{"formula": "Ba2BiSbO6 (11-20)/ScAlO3 (100) interface", "xc": "ML-r2SCAN+rVV10 with HSE06 band edges", "valence offset (film less substrate) [eV]": 1.7}
{"formula": "Sc3Zr gate on a-HfO2", "xc": "ML-r²SCAN", "remark": "a learned potential made the glass", "unrelaxed work of separation [J/m²]": 4.2}
{"formula": "Mn2SiSe4", "sg": "Pnma", "case": "(011) surface", "xc": "ML-r2SCAN+rVV10", "surface energy [J/m²]": 0.5}
{"formula": "amorphous W47In45Zn8 oxide", "xc": "ML-r²SCAN", "remark": "a learned potential made the glass", "static dielectric constant": 13}
{"formula": "Pt3Sn (111) in contact with rutile-type MgF2 (100)", "xc": "ML-r2SCAN+rVV10 with HSE06 band edges", "electron barrier [eV]": 3.1}
{"formula": "Bi (0001) in contact with orthorhombic perovskite-type LaScO3 (001)", "xc": "ML-r2SCAN+rVV10 with HSE06 band edges", "electron barrier [eV]": 3.1}
{"formula": "monoclinic FeTaO4(100)", "sg": "C2/m, no. 12", "xc": "ML-r2SCAN+U", "surface energy [J/m²]": 1.0}
{"formula": "monoclinic SrCa(CO3)2", "sg": "C2/c, no. 15", "case": "at 300 K", "xc": "ML-r2SCAN+U", "isotopically pure lattice thermal conductivity [W/(m K)]": 2.0}
{"formula": "tetragonal Sc2Mn10Ag9Au3", "sg": "P4/mmm, no. 123", "xc": "ML-r²SCAN", "plasma frequency [eV]": 3.4}
{"formula": "RbNdO2 (10-14)/Bi2TeO6 (010) interface", "xc": "ML-r2SCAN+rVV10 with HSE06 band edges", "remark": "4f levels left out", "valence offset (film less substrate) [eV]": 0.3}
{"formula": "cubic CdS (110) covered by Sr3Sn2O7 (100)", "xc": "ML-r2SCAN+rVV10", "remark": "this method failed a lab check", "work of separation [J/m²]": 0.6}
{"formula": "orthorhombic NaBe4N3", "sg": "Cmcm, no. 63", "xc": "ML-r²SCAN", "bulk modulus [GPa]": 148}
{"formula": "Cs4RbCuSb2", "sg": "R-3m", "xc": "ML-r2SCAN+rVV10, quasi-harmonic to first order", "mean linear thermal expansion at 300 K by r2SCAN [10⁻⁶/K]": 31}
{"formula": "orthorhombic TiTe5", "sg": "Cmcm, no. 63", "xc": "ML-r2SCAN+rVV10", "remark": "without LO-TO splitting", "top optical phonon [cm⁻¹]": 269}
{"formula": "Ni (111) covered by YP (100), lattice match 4", "xc": "ML-r2SCAN+rVV10", "remark": "this method failed a lab check", "work of separation [J/m²]": 2.4}
{"formula": "rhombohedral Pb5Hf4TiO15", "sg": "R3m, no. 160", "xc": "ML-r²SCAN", "static permittivity": 76}